Estimates from a network trained on simulations for possibly hypothetical materials (not calculations):

Q: What does ML-r2SCAN+rVV10 give for Ta$_2$O$_5$–TiO$_2$–Al$_2$O$_3$–SiO$_2$ glass (41 mol% Ta$_2$O$_5$, 35.8 mol% TiO$_2$, 8.2 mol% Al$_2$O$_3$, 14.9 mol% SiO$_2$) (remark: a learned potential made the glass)?
A: The density is 5.95 g/cm³.

Task: estimate the ML-r2SCAN+rVV10 result for Na$_2$Se(110) (Fm$\bar{3}$m)/ScAlO$_3$(100) (Pnma), fit 2 (remark: this method failed a lab check).
Answer: work of separation 0.87 J/m²

Task: estimate the ML-DFT-r2SCAN result for Tm3Y2Pt4 (space group P21/c).
Answer: shear modulus 25.0 GPa

Q: What does ML-r2SCAN+rVV10 give for rhombohedral MgBe$_2$GaPSe$_3$ (11$\bar{2}$0) (space group R3m, No. 160)?
A: The ionization energy is 5.77 eV.

Task: estimate the ML-DFT-HSE06 result for rhombohedral ordered Sn$_{0.75}$Ge$_{1.25}$O$_3$ (space group R$\bar{3}$, No. 148).
Answer: estimated band gap 3.44 eV

Q: What does ML-DFT-r2SCAN give for orthorhombic PtSn$_3$ (space group Cmce, No. 64)?
A: The plasma energy in r2SCAN is 4.29 eV.

Task: estimate the ML-r2SCAN+rVV10 result for Hf$_{0.63}$Si$_{0.27}$Al$_{0.1}$O$_{0.78}$N$_{0.78}$ glass (remark: a learned potential made the glass).
Answer: Young's modulus 160 GPa

Task: estimate the ML-DFT-r2SCAN result for amorphous Hf41Ti34Y25 oxide (remark: a learned potential made the glass).
Answer: static dielectric constant 21.9

Q: What does ML-HSE06+SOC give for a GaN/InGaN (In fraction 0.375) heterostructure, strained to GaN (10$\bar{1}$0) (remark: this method failed a lab check)?
A: The electron barrier from the first layer into the second is -0.87 eV.

Q: What does ML-DFT-r2SCAN give for Li in Ti at 650 K?
A: The free energy of segregation to grain boundaries is -0.16 eV.

Task: estimate the ML-r2SCAN+U result for trigonal VAlRuO$_6$ (space group P$\bar{3}$1c, No. 163) (300 K).
Answer: isotopically pure lattice thermal conductivity 9.0 W/(m K)

Q: What does an ML model of a learned potential give for amorphous magnesium silicon oxynitride (Si/(Mg+Si) = 0.49, N/(N+O) = 0.08)?
A: The density is 2.69 g/cm³.

Task: estimate the ML-DFT-PBEsol result for trigonal Ti$_3$C$_2$ (space group P$\bar{3}$m1, No. 164).
Answer: phonon-limited resistivity at 300 K 23.8 μΩ cm

Task: estimate the ML-r2SCAN+rVV10 result for the Ni(111)/AlF$_3$(11$\bar{2}$0) interface (remark: this method failed a lab check).
Answer: work of separation 0.32 J/m²

Task: estimate the ML-r2SCAN+U result for MgMnO2 (space group P3m1).
Answer: estimated band gap 1.78 eV

Task: estimate the ML model of a dielectric-dependent hybrid+SOC result for a PbTiO$_3$/BaSnO$_3$ heterostructure, strained to YInO$_3$ (001) (remark: this method failed a lab check).
Answer: electron barrier from the first layer into the second -0.49 eV

Q: What does ML-DFT-r2SCAN give for a neutral P vacancy in KCu2PS4 (space group Pmn21) (P-rich)?
A: The formation energy is 3.15 eV.

Task: estimate the ML model of a dielectric-dependent hybrid+SOC result for an YGa$_{0.75}$Lu$_{0.25}$O$_3$/PbTiO$_3$ heterostructure, strained to LaScO$_3$ (001) (remark: this method failed a lab check).
Answer: electron barrier from the first layer into the second -2.32 eV

Task: estimate the ML-DFT-r2SCAN result for SnO$_2$–ZnO–MgO glass (66 mol% SnO$_2$, 26 mol% ZnO, 8 mol% MgO) (remark: a learned potential made the glass).
Answer: static dielectric constant 14.4

Q: What does ML-r2SCAN+rVV10 give for NbNiRuZn (space group F-43m)?
A: The shear modulus is 53 GPa.

Q: What does ML-r2SCAN+rVV10 give for the Ba(110)/N-terminated MoN(11$\bar{2}$0) interface (remark: this method failed a lab check)?
A: The work of separation is 1.81 J/m².

Q: What does ML-DFT-r2SCAN give for Hf$_3$Zr/a-ZrO$_2$, with 2 O/nm² at the interface (remark: a learned potential made the glass)?
A: The unrelaxed work of separation is 4.29 J/m².

Task: estimate the ML-r2SCAN+U+rVV10 result for rhombohedral Rb$_2$TlCaBr$_6$ (space group R$\bar{3}$, No. 148).
Answer: hole mass 2.71 m_e

Task: estimate the ML-r2SCAN+rVV10 result for TiO$_2$–Nb$_2$O$_5$ glass (71 mol% TiO$_2$, 29 mol% Nb$_2$O$_5$) (remark: a learned potential made the glass).
Answer: Young's modulus 94 GPa